Estimates from a network trained on simulations for known or invented materials (not first-principles results):

Task: estimate the ML-r2SCAN meta-GGA result for H-terminated diamond (001) with a Na overlayer.
Answer: γ_int 0.50 J m-2

Q: What does ML-r2SCAN meta-GGA give for AlSb (001) with a Zr overlayer?
A: The γ_int is -0.38 J m-2.

Task: estimate the ML-r2SCAN meta-GGA result for Tm on BeTe(001).
Answer: γ_int -1.34 J m-2

Task: estimate the ML-r2SCAN meta-GGA result for N-terminated diamond (001) with a V₄As₃ overlayer.
Answer: γ_int 3.08 J m-2

Task: estimate the ML-r2SCAN meta-GGA result for ErBi on SiGe(001).
Answer: γ_int 0.67 J m-2

Task: estimate the ML-r2SCAN meta-GGA result for Si (111) with a HfGa₃ overlayer, with Te segregation.
Answer: γ_int 1.10 J m-2

Task: estimate the ML-r2SCAN meta-GGA result for GaN (0001̄) with a CuAl₂ overlayer.
Answer: γ_int -0.55 J m-2

Q: What does ML-r2SCAN meta-GGA give for InAs (110) with a TaPd₃ overlayer?
A: The γ_int is 0.57 J m-2.

Q: What does ML-r2SCAN meta-GGA give for AlGaSb₂ (110) with a Gd₃Si₅ overlayer?
A: The γ_int is 0.21 J m-2.

Q: What does ML-r2SCAN meta-GGA give for CdTe (001) with a Ti₂Pd₃ overlayer?
A: The γ_int is 0.49 J m-2.

Q: What does ML-r2SCAN meta-GGA give for 6H-SiC (0001̄) with a CoZn₁₃ overlayer?
A: The γ_int is 1.66 J m-2.

Q: What does ML-r2SCAN meta-GGA give for Mg2Au on CdS(0001)?
A: The γ_int is -0.65 J m-2.

Task: estimate the ML-r2SCAN meta-GGA result for Ni3Ge on AlSb(001).
Answer: γ_int 0.83 J m-2

Task: estimate the ML-r2SCAN meta-GGA result for InP (001) with a BePd overlayer.
Answer: γ_int 0.76 J m-2

Task: estimate the ML-r2SCAN meta-GGA result for Ga₂AsP (001) with a PdGe overlayer.
Answer: γ_int 0.91 J m-2

Task: estimate the ML-r2SCAN meta-GGA result for F-terminated diamond (111) with an YNi overlayer.
Answer: γ_int -5.54 J m-2

Task: estimate the ML-r2SCAN meta-GGA result for LaZn on SiGe(001).
Answer: γ_int -1.02 J m-2

Task: estimate the ML-r2SCAN meta-GGA result for AlAs (001) with a Nb₃Pb overlayer.
Answer: γ_int 0.69 J m-2

Task: estimate the ML-r2SCAN meta-GGA result for AlGaN₂ (0001) with a Ni₃Sn₄ overlayer.
Answer: γ_int 1.58 J m-2

Task: estimate the ML-r2SCAN meta-GGA result for ZnO (101̄0) with a CoSi₂ overlayer.
Answer: γ_int 0.44 J m-2

Task: estimate the ML-r2SCAN meta-GGA result for TiSb2 on GaAs(001).
Answer: γ_int 0.86 J m-2

Task: estimate the ML-r2SCAN meta-GGA result for AlSb (110) with a VNi₂ overlayer.
Answer: γ_int 0.65 J m-2

Task: estimate the ML-r2SCAN meta-GGA result for AlGaAs₂ (001) with a PtZn overlayer.
Answer: γ_int 0.73 J m-2

Task: estimate the ML-r2SCAN meta-GGA result for YIr2 on CdS(000-1).
Answer: γ_int -0.43 J m-2

Q: What does ML-r2SCAN meta-GGA give for Hf5Si3 on Si(110), with segregated Pt?
A: The γ_int is 0.33 J m-2.

Task: estimate the ML-r2SCAN meta-GGA result for 6H-SiC (0001̄) with a Sr₅Ge₃ overlayer.
Answer: γ_int 1.65 J m-2

Task: estimate the ML-r2SCAN meta-GGA result for InAlP₂ (110) with a TiGa₃ overlayer.
Answer: γ_int 0.95 J m-2

Task: estimate the ML-r2SCAN meta-GGA result for N-terminated diamond (110) with an YRh₂ overlayer.
Answer: γ_int 4.96 J m-2

Task: estimate the ML-r2SCAN meta-GGA result for InAs (110) with a TiAl₂ overlayer.
Answer: γ_int 0.95 J m-2

Task: estimate the ML-r2SCAN meta-GGA result for HfAl3 on AlGaN2(0001).
Answer: γ_int 0.56 J m-2

Task: estimate the ML-r2SCAN meta-GGA result for O-terminated diamond (111) with a Ni₃Si overlayer.
Answer: γ_int -2.44 J m-2

Task: estimate the ML-r2SCAN meta-GGA result for Rh2Sn on GaP(001).
Answer: γ_int 0.51 J m-2